Surrogate-model predictions

3C-SiC in F-43m, As on Si's site next to S on C's site by ML-hybrid DFT (HSE06) → binding energy (positive if they attract) (As_Si(+1) + S_C(+2) + 2 e⁻ → As_Si–S_C(+1)) -0.1 eV
HfO2 in Pca21, I migration by the vacancy mechanism, polar orthorhombic, on O's site, paired with a vacancy of O, charge +1 by estimated DFT (r2SCAN) → migration barrier 2.9 eV
rutile germanium dioxide, Fe diffusing interstitially, triply positive by surrogate hybrid DFT (HSE06) → migration barrier 0.72 eV
alpha-quartz SiO2 in P3221, interstitial O next to interstitial Si by ML-predicted hybrid DFT (HSE06) → binding energy (positive if they attract) (O_i(-1) + Si_i(+1) → O_i–Si_i(0)) 5.02 eV
carbon in Fd-3m, pair made of an interstitial Na atom and a substitutional Sn atom by ML-estimated hybrid DFT (HSE06) (remark: shallow levels aren't counted) → transition level above valence band (+1/-1) 5.09 eV
β-gallium oxide, pair made of an O interstitial and an O-on-Ga antisite by estimated hybrid DFT (HSE06) → binding energy (positive if they attract) (Fermi level at the host's own trapped hole's level) 0.48 eV
corundum alumina, Si diffusing interstitially, doubly negative by surrogate hybrid DFT (HSE06) → migration barrier 1.9 eV
monoclinic zirconia, pair made of a substitutional P impurity at the Zr site and a substitutional As impurity at the Zr site by ML-hybrid DFT (HSE06) → binding energy (positive if they attract) (As_Zr(-1) + P_Zr(+1) → As_Zr–P_Zr(0)) 0.84 eV